Rough figures, taken from calculations and perturbed at random

Task: estimate the approximate DFT-HSE06 result for Mg at the Ge position (Mg_Ge) in hexagonal GeO₂ (remark: the host may rearrange around Mg_Ge(+1); the host may rearrange around Mg_Ge(+2)).
Answer: (2+/+) level relative to the valence band maximum 0.37 eV

Task: estimate the approximate DFT-HSE06 result for O on C's site next to Ti on Si's site in 4H-SiC (space group P63mc).
Answer: (+/0) level relative to the valence band maximum 2.29 eV

Q: What does approximate DFT-HSE06 give for F at the S position neighboring O at the S position (F_S–O_S) in 2H-MoS₂?
A: The (0/-) level relative to the valence band maximum is 1.56 eV.

Task: estimate the approximate DFT-HSE06 result for La at the Hf position neighboring Sc at the Hf position (La_Hf–Sc_Hf) in monoclinic HfO₂ (space group No. 14) (remark: the host may rearrange around La_Hf–Sc_Hf(+1); a lower state of La_Hf–Sc_Hf(+1) may be missing; the host may rearrange around La_Hf–Sc_Hf(0)).
Answer: (+/0) level relative to the valence band maximum 0.16 eV

Q: What does approximate DFT-HSE06 give for F at the O position neighboring P at the Si position (F_O–P_Si) in sinoite (Si₂N₂O)?
A: The (+/0) level relative to the valence band maximum is 2.53 eV.

Q: What does approximate DFT-HSE06 give for a substitutional As impurity neighboring a substitutional As impurity (As_C–As_C) in cubic diamond (C) (remark: As_C–As_C(0) has rearranged away from the named sites; the host may rearrange around As_C–As_C(0); As_C–As_C(0) may not be converged)?
A: The (2+/0) level relative to the valence band maximum is 3.02 eV.

Task: estimate the approximate DFT-HSE06 result for Si on Ga's site next to interstitial O in β-Ga2O3 (space group C2/m).
Answer: (+/-) level relative to the valence band maximum 3.1 eV

Task: estimate the approximate DFT-HSE06 result for a substitutional Al impurity neighboring a substitutional B impurity (Al_Si–B_Si) in Si.
Answer: (-/2-) level relative to the valence band maximum 0.26 eV